{"compound": "junction between NaSbO3 and KTa0.25Sb0.75O3 grown on PrScO3(001)", "method": "an ML model of a dielectric-dependent hybrid + SOC", "remark": "this method failed a lab check", "valence band offset (NaSbO3 relative to KTa0.25Sb0.75O3) [eV]": -0.12}
{"compound": "junction between SrGeO3 and NaTaO3 grown on LaInO3(001)", "method": "an ML model of a dielectric-dependent hybrid + SOC", "remark": "this method failed a lab check", "valence band offset (SrGeO3 relative to NaTaO3) [eV]": 0.33}
{"compound": "junction between SrZrO3 and Ba0.5Pb0.5TiO3 grown on LaAlO3(001)", "method": "an ML model of a dielectric-dependent hybrid + SOC", "remark": "this method failed a lab check", "valence band offset (SrZrO3 relative to Ba0.5Pb0.5TiO3) [eV]": -1.51}
{"compound": "KTa0.5Sb0.5O3/SrTiO3 on NdGaO3(001)", "method": "an ML model of a dielectric-dependent hybrid + SOC", "remark": "this method failed a lab check", "valence band offset (KTa0.5Sb0.5O3 relative to SrTiO3) [eV]": -0.93}
{"compound": "β-Al0.5In0.5GaO3/β-Al0.25Ga1.75O3 on β-AlGaO3(010)", "method": "an ML model of a dielectric-dependent hybrid + SOC", "remark": "this method failed a lab check", "valence band offset (β-Al0.5In0.5GaO3 relative to β-Al0.25Ga1.75O3) [eV]": 0.27}
{"compound": "junction between KTa0.5Nb0.5O3 and BaSn0.5Ti0.5O3 grown on PbHfO3(001)", "method": "an ML model of a dielectric-dependent hybrid + SOC", "remark": "this method failed a lab check", "valence band offset (KTa0.5Nb0.5O3 relative to BaSn0.5Ti0.5O3) [eV]": 0.35}
{"compound": "junction between PbTiO3 and BaTi0.25Ge0.75O3 grown on GdScO3(001)", "method": "an ML model of a dielectric-dependent hybrid + SOC", "remark": "this method failed a lab check", "valence band offset (PbTiO3 relative to BaTi0.25Ge0.75O3) [eV]": 1.07}
{"compound": "junction between SrTiO3 and CaSnO3 grown on BaZr0.75Ti0.25O3(001)", "method": "an ML model of a dielectric-dependent hybrid + SOC", "remark": "this method failed a lab check", "valence band offset (SrTiO3 relative to CaSnO3) [eV]": 1.09}
{"compound": "junction between PbHf0.75Sn0.25O3 and Ba0.5Ca0.5Zr0.25Hf0.75O3 grown on SrZr0.75Sn0.25O3(001)", "method": "an ML model of a dielectric-dependent hybrid + SOC", "remark": "this method failed a lab check", "valence band offset (PbHf0.75Sn0.25O3 relative to Ba0.5Ca0.5Zr0.25Hf0.75O3) [eV]": 1.10}
{"compound": "junction between PbZr0.5Hf0.5O3 and PbSnO3 grown on NdScO3(001)", "method": "an ML model of a dielectric-dependent hybrid + SOC", "remark": "this method failed a lab check", "valence band offset (PbZr0.5Hf0.5O3 relative to PbSnO3) [eV]": 0.32}
{"compound": "junction between BiGaO3 and KTaO3 grown on LaAl0.75Lu0.25O3(001)", "method": "an ML model of a dielectric-dependent hybrid + SOC", "remark": "this method failed a lab check", "valence band offset (BiGaO3 relative to KTaO3) [eV]": 1.06}
{"compound": "K0.5Ag0.5NbO3/LaAl0.5Y0.5O3 on BaZr0.5Ti0.5O3(001)", "method": "an ML model of a dielectric-dependent hybrid + SOC", "remark": "this method failed a lab check", "valence band offset (K0.5Ag0.5NbO3 relative to LaAl0.5Y0.5O3) [eV]": 0.48}
{"compound": "junction between β-Al1.5Ga0.5O3 and β-AlIn0.25Ga0.75O3 grown on β-Ga2O3(−201)", "method": "an ML model of a dielectric-dependent hybrid + SOC", "remark": "this method failed a lab check", "valence band offset (β-Al1.5Ga0.5O3 relative to β-AlIn0.25Ga0.75O3) [eV]": -0.32}
{"compound": "junction between LaScO3 and LaIn0.25Lu0.75O3 grown on SrSnO3(001)", "method": "an ML model of a dielectric-dependent hybrid + SOC", "remark": "this method failed a lab check", "valence band offset (LaScO3 relative to LaIn0.25Lu0.75O3) [eV]": -0.40}
{"compound": "junction between KNbO3 and Ba0.5Ca0.5Sn0.75Ge0.25O3 grown on SrTiO3(001)", "method": "an ML model of a dielectric-dependent hybrid + SOC", "remark": "this method failed a lab check", "valence band offset (KNbO3 relative to Ba0.5Ca0.5Sn0.75Ge0.25O3) [eV]": 0.41}
{"compound": "junction between BaZrO3 and BaSn0.5Ge0.5O3 grown on CaHfO3(001)", "method": "an ML model of a dielectric-dependent hybrid + SOC", "remark": "this method failed a lab check", "valence band offset (BaZrO3 relative to BaSn0.5Ge0.5O3) [eV]": -0.16}
{"compound": "junction between β-Al1.25In0.25Ga0.5O3 and β-Al1.5In0.25Ga0.25O3 grown on β-Ga2O3(010)", "method": "an ML model of a dielectric-dependent hybrid + SOC", "remark": "this method failed a lab check", "valence band offset (β-Al1.25In0.25Ga0.5O3 relative to β-Al1.5In0.25Ga0.25O3) [eV]": 0.05}
{"compound": "junction between β-Al0.75In0.25GaO3 and β-Al1.5Ga0.5O3 grown on β-Ga2O3(−201)", "method": "an ML model of a dielectric-dependent hybrid + SOC", "remark": "this method failed a lab check", "valence band offset (β-Al0.75In0.25GaO3 relative to β-Al1.5Ga0.5O3) [eV]": 0.42}
{"compound": "junction between NaTaO3 and Ca0.5Pb0.5Hf0.25Ge0.75O3 grown on Ba0.5Ca0.5TiO3(001)", "method": "an ML model of a dielectric-dependent hybrid + SOC", "remark": "this method failed a lab check", "valence band offset (NaTaO3 relative to Ca0.5Pb0.5Hf0.25Ge0.75O3) [eV]": -1.32}
{"compound": "junction between Ca0.5Pb0.5TiO3 and CaHfO3 grown on SrTiO3(001)", "method": "an ML model of a dielectric-dependent hybrid + SOC", "remark": "this method failed a lab check", "valence band offset (Ca0.5Pb0.5TiO3 relative to CaHfO3) [eV]": 1.69}
{"compound": "junction between PbZr0.25Hf0.75O3 and LaScO3 grown on K0.5Ag0.5NbO3(001)", "method": "an ML model of a dielectric-dependent hybrid + SOC", "remark": "this method failed a lab check", "valence band offset (PbZr0.25Hf0.75O3 relative to LaScO3) [eV]": 0.73}
{"compound": "junction between β-AlIn0.5Ga0.5O3 and β-AlIn0.25Ga0.75O3 grown on β-Al0.5Ga1.5O3(001)", "method": "an ML model of a dielectric-dependent hybrid + SOC", "remark": "this method failed a lab check", "valence band offset (β-AlIn0.5Ga0.5O3 relative to β-AlIn0.25Ga0.75O3) [eV]": 0.22}
{"compound": "junction between β-Al0.75In0.25GaO3 and β-AlGaO3 grown on β-Al1.5Ga0.5O3(001)", "method": "an ML model of a dielectric-dependent hybrid + SOC", "remark": "this method failed a lab check", "valence band offset (β-Al0.75In0.25GaO3 relative to β-AlGaO3) [eV]": 0.17}
{"compound": "junction between YScO3 and Sr0.5Pb0.5Zr0.25Sn0.75O3 grown on AgNbO3(001)", "method": "an ML model of a dielectric-dependent hybrid + SOC", "remark": "this method failed a lab check", "valence band offset (YScO3 relative to Sr0.5Pb0.5Zr0.25Sn0.75O3) [eV]": -0.50}
{"compound": "junction between NaTaO3 and SrTiO3 grown on PrScO3(001)", "method": "an ML model of a dielectric-dependent hybrid + SOC", "remark": "this method failed a lab check", "valence band offset (NaTaO3 relative to SrTiO3) [eV]": -0.37}
{"compound": "junction between La0.5Bi0.5Sc0.75In0.25O3 and CaHfO3 grown on CaTiO3(001)", "method": "an ML model of a dielectric-dependent hybrid + SOC", "remark": "this method failed a lab check", "valence band offset (La0.5Bi0.5Sc0.75In0.25O3 relative to CaHfO3) [eV]": 1.31}
{"compound": "junction between AgNbO3 and CaSn0.5Ge0.5O3 grown on BaHf0.25Ti0.75O3(001)", "method": "an ML model of a dielectric-dependent hybrid + SOC", "remark": "this method failed a lab check", "valence band offset (AgNbO3 relative to CaSn0.5Ge0.5O3) [eV]": 1.21}
{"compound": "junction between LaGa0.25Y0.75O3 and Ba0.5Ca0.5TiO3 grown on LaScO3(001)", "method": "an ML model of a dielectric-dependent hybrid + SOC", "remark": "this method failed a lab check", "valence band offset (LaGa0.25Y0.75O3 relative to Ba0.5Ca0.5TiO3) [eV]": -0.33}
{"compound": "junction between SrTiO3 and BaSnO3 grown on SrTiO3(001)", "method": "an ML model of a dielectric-dependent hybrid + SOC", "remark": "this method failed a lab check", "valence band offset (SrTiO3 relative to BaSnO3) [eV]": 0.90}
{"compound": "junction between KTa0.25Sb0.75O3 and Ca0.5Pb0.5Sn0.5Ti0.5O3 grown on Sr0.5Pb0.5Ti0.75Ge0.25O3(001)", "method": "an ML model of a dielectric-dependent hybrid + SOC", "remark": "this method failed a lab check", "valence band offset (KTa0.25Sb0.75O3 relative to Ca0.5Pb0.5Sn0.5Ti0.5O3) [eV]": -1.86}
{"compound": "junction between BaTiO3 and Sr0.5Ca0.5TiO3 grown on KNbO3(001)", "method": "an ML model of a dielectric-dependent hybrid + SOC", "remark": "this method failed a lab check", "valence band offset (BaTiO3 relative to Sr0.5Ca0.5TiO3) [eV]": 0.09}
{"compound": "junction between LaAl0.5Sc0.5O3 and Ca0.5Pb0.5Zr0.5Sn0.5O3 grown on KTa0.25Nb0.75O3(001)", "method": "an ML model of a dielectric-dependent hybrid + SOC", "remark": "this method failed a lab check", "valence band offset (LaAl0.5Sc0.5O3 relative to Ca0.5Pb0.5Zr0.5Sn0.5O3) [eV]": -0.91}